Estimates, from a fitted model

For each compound: ML-estimated C_11 [gigapascals]; ML-estimated heat of formation [eV atom⁻¹]; ML-estimated room-temperature thermal conductivity [W/(m K)]; ML-estimated shear modulus [gigapascals]
Zr2Lu2O7 is 320 -3.8 1.83 94
Ca2O is 80 -2.1 78 16.6
GaB2W5 is 490 -0.20 22.2 150
SmHo3Be13 is 190 -0.19 22.0 75
Ni2Ti6CeB2C4 is 350 -0.80 14.0 110
PdIr3 is 470 0.03 116 159
GdAl3 is 120 -0.45 25.6 48.0
MoMn2Hg3O9 is 140 -1.4 1.22 27.7
NaPtF3 is 100 -1.9 2.05 17.8
Mn2Cr is 200 -0.08 8.1 86
Sc2Sb4Se9 is 63 -0.78 1.07 17.7
BiAgK2Cl6 is 40 -1.5 0.422 8.1
HfC2 (P6/mmm) is 440 -0.31 29.7 115
EuCs2Cl4 is 35 -2.5 0.83 8.2
Sc3Pr3SrBr2O15 is 160 -2.8 1.23 47.4
Sc10Sb20Ni9 is 140 -0.68 17.6 40.9
TiSe1.9S0.1 (P-3m1) is 120 -1.2 2.98 23.7
Pd3.04Al0.88Mo0.004Ta0.076 is 240 -0.64 29.7 69
Ag4HgTe2Se is 59 -0.15 0.204 11.7
Ni0.63Pd0.37 is 240 -0.04 112 67
LaNi2Sn1.8Sb0.2 is 150 -0.62 13.8 38.0
GaSn3Er5 is 140 -0.77 5.9 45.4
Ni0.47Mn0.53 is 170 -0.18 110 68
NbC0.8004N0.0696 is 511 -0.72 24.5 168
LuTl2CRh2 is 200 -0.29 11.3 46.8
Zr0.11Ti0.89B1.97 is 640 -1.1 98 253
Cu5SiB2 is 240 -0.04 36.1 66
Fe0.23Ni0.77 is 240 -0.10 126 85
GeTiV is 200 -0.58 14.6 82
Ru4YSb12 is 180 -0.33 2.26 52
LiBrO3 is 67 -0.74 1.43 19.4
Pb2CaAl4 is 90 -0.17 10.8 21.8